Estimated by a model fitted to DFT

Within ML-HSE06, a pair made of beryllium substituting for carbon and platinum substituting for carbon in 4H-carborundum is found to have an association energy (> 0 is attractive) for (Be_{C}-Pt_{C}) (q = 0) formed from Be_{C} (q = -1) + Pt_{C} (q = +1) of 2.06 eV.

Sn on Ga's site next to Ti on In's site in CuAu-I ordered InGaAs2 in P-4m2 (an ordered alloy) was studied in ML-estimated HSE06, where its association energy (> 0 is attractive) for Fermi energy at the valence band edge equals -0.23 eV.

Within ML-HSE06, a pair made of indium substituting for hafnium and carbon in an interstitial position in monoclinic hafnium(IV) oxide in P21/c, monoclinic is found to have an association energy (> 0 is attractive) for Fermi level at the host's own trapped hole's level of 0.75 eV.

A pair made of beryllium substituting for lanthanum and tantalum substituting for lanthanum in A-type lanthanum sesquioxide was studied in estimated HSE06, where its association energy (> 0 is attractive) for neutral pair from neutral constituents equals 3.89 eV.